Estimates for ideal, clean interfaces

At the surrogate r2SCAN+rVV10 level, tetragonal Pd₄S(100) on a SnSe(100) (Pnma) substrate (remark: this method failed a lab check: work of separation) shows a work of separation of 1.76 J/m².

At the surrogate r2SCAN+rVV10 level, tetragonal TaAs(001) on a tetragonal MgF₂(110) substrate (remark: this method failed a lab check: work of separation) shows a work of separation of 0.82 J/m².

At the surrogate r2SCAN+rVV10 level, orthorhombic BaZnOS(001) on an orthorhombic La₃TaO₇(110) substrate shows a work of separation of 0.74 J/m².

At the surrogate r2SCAN+rVV10 level, Pnma TiSi(210) on C2/m TaSb2(10-1) shows a work of separation of 1.35 J/m².

According to surrogate r2SCAN+rVV10, cubic Sc₃InN(110) on a tetragonal Sm₂O₂Te(103) substrate (remark: this method failed a lab check: work of separation) has a work of separation of 1.73 J/m².

At the surrogate r2SCAN+rVV10 level, orthorhombic PtF₄(100) on an antifluorite K₂Te(111) substrate shows a work of separation of 2.01 J/m².

According to surrogate r2SCAN+rVV10, Fm-3m Cu(110) on P4/mmm MnIr(112) has a work of separation of 3.56 J/m².

At the surrogate r2SCAN+rVV10 level, orthorhombic Na₂PtO₂(001) on an orthorhombic CaTiO₃(001) substrate shows a work of separation of 0.82 J/m².